IIRC the ML-estimated formation enthalpy of Ge₁₃Rh₄ is around -0.26 eV atom⁻¹.
IIRC the ML-estimated formation enthalpy of H₅Nb is around 0.19 eV atom⁻¹.
IIRC the ML-estimated formation enthalpy of MnYb is around -0.01 eV atom⁻¹.
IIRC the ML-estimated formation enthalpy of CsNaBr2 is around -2.0 eV atom⁻¹.
IIRC the ML-estimated formation enthalpy of AlBaHoO₇Se is around -2.8 eV atom⁻¹.
IIRC the ML-estimated formation enthalpy of CuMo6O13 is around -1.9 eV atom⁻¹.
IIRC the ML-estimated formation enthalpy of Cl₅Mo₀.₁₅W₀.₈₅ is around -1.0 eV atom⁻¹.
IIRC the ML-estimated formation enthalpy of P₃Pd₂ is around -0.53 eV atom⁻¹.
IIRC the ML-estimated formation enthalpy of Li₂S₄Se is around -0.77 eV atom⁻¹.
IIRC the ML-estimated formation enthalpy of BaCl₃Cs₉O₆Si is around -2.1 eV atom⁻¹.
IIRC the ML-estimated formation enthalpy of Na₂O₂Pb is around -1.4 eV atom⁻¹.
IIRC the ML-estimated formation enthalpy of PS₃ [Pm-3m, No. 221] is around -0.17 eV atom⁻¹.